crystal  symmetry  system  method  remark  result
Na6WAs4  P63mc  -  ML-DFT-r2SCAN  -  hole mass 1.62 m_0
Ba3Ga7Sb4  No. 12  -  ML-DFT-r2SCAN  -  intraband plasma frequency 2.73 eV
ScTiCuN(150)  No. 63  -  ML-DFT-r2SCAN  -  work function 3.44 eV
Ba2VN3  No. 64  silicon substitutional on nitrogen  ML-r2SCAN with HSE06 band edges  further charges may be stable  acceptor ionization energy (0/−1) 1.48 eV
(NO2)AsF6  No. 12  -  ML-DFT-HSE06  -  predicted band gap 5.92 eV
amorphous Ge24P70Te6  -  -  ML-r2SCAN+rVV10  a learned potential made the glass  per-atom formation energy 0.08 eV atom⁻¹
K2SrSb2O7  No. 139  -  ML-DFT-r2SCAN  without LO-TO splitting  highest phonon wavenumber at q = 0 (without LO–TO splitting) 766 1/cm
Zn(0001)/WSSe monolayer (Se side down) contact  -  -  ML-r2SCAN+rVV10  -  work of separation without relaxation 0.43 J m⁻²